| Crystal | Symmetry | Case | Functional | Remark | Result |
|---|---|---|---|---|---|
| C8H20N2O10 | P21/c, monoclinic | - | ML-r2SCAN meta-GGA | - | electronic permittivity by r2SCAN 2.4 |
| Ba2GaSn2(001) surface | C2/m, monoclinic | - | ML-r2SCAN meta-GGA | - | surface energy 0.4 J/m² |
| C14H15I3O4S | P-1, triclinic | - | ML-r2SCAN+rVV10 | - | mean electron effective mass 6 electron masses |
| MoAs2O6 | C2/m, monoclinic | - | ML-r2SCAN+rVV10 | without LO-TO splitting | highest zone-center phonon frequency 911 cm⁻¹ |
| CaF2 | P42/mnm, tetragonal | Li in an interstitial position (Li_{i}), at the defect's most favorable μ limit | ML-r2SCAN with HSE06 band edges | further charges may be stable | formation energy with Fermi level in mid gap -2.0 eV |
| Nd3LiGeS7 | P63, hexagonal | at a temperature of 300 K | ML-r2SCAN meta-GGA | - | isotopically pure lattice thermal conductivity 2.5 W/(m K) |
| interface of GeSn (Sn content 6.25%) with SiGe (Ge content 90.625%), coherently strained to (110)-oriented Si0.03Ge0.97 | - | - | ML-HSE06 + spin-orbit coupling | this method failed a lab check | electron barrier from the first layer into the second 0.1 eV |
| MgSe0.125Te0.875/Hg0.125Mg0.875Se0.375Te0.625 on CdTe(001) | - | - | ML-HSE06 + spin-orbit coupling | this method failed a lab check | hole barrier from the first layer into the second -0.1 eV |
| amorphous Sb85Y15 oxynitride with 9% N | - | - | ML-r2SCAN meta-GGA | a learned potential made the glass | formation energy -1.8 eV/atom |
| BaMg2As2 (0001) (P-3m1)/Zn3P2 (101) (P42/nmc) heterojunction | - | - | ML-r2SCAN+rVV10 with HSE06 band edges | - | valence offset (film less substrate) -0.6 eV |
| Hf2GaFeNi2Ag2O10 | C2/m | - | ML-HSE06 hybrid DFT | - | estimated band gap 2.8 eV |
| HgCd2Te2Se | Cmc21, orthorhombic | Tb-on-Cd substitution (TbCd) | ML-DD-RSH-CAM | further charges may be stable; 4f levels left out | transition level above valence band (+1/0) 1.3 eV |